Values estimated by a neural network:

ML-r2SCAN+U+rVV10 run on TiO(PO3)2 (space group P1), (111) surface finished: IP = 8.7 eV
ML-r2SCAN run on Ca2ZnAsP (space group I-4), (102) surface finished: IP = 3.7 eV
ML-r2SCAN run on AcBeGeH (space group P3m1), (10-13)-oriented surface finished: IP = 3.6 eV
ML-r2SCAN run on YAlO3 (yttrium orthoaluminate) (space group Pmc2_1), (010)-oriented surface finished: IP = 6.3 eV
ML-r2SCAN+U run on Sr2CdUO6 (space group Fm-3m), (110)-oriented surface finished: IP = 5.7 eV
ML-r2SCAN+rVV10 run on CdIn2Se4 (cadmium indium selenide) (space group R-3m), (0001)-oriented surface finished: IP = 5.3 eV
ML-r2SCAN+rVV10 run on Nb2As4O11 (space group P-1), (010)-oriented surface finished: IP = 6.8 eV
ML-r2SCAN+rVV10 run on MgSiP2 (magnesium silicon phosphide) (space group Pna2_1), (210)-oriented surface finished: IP = 5.6 eV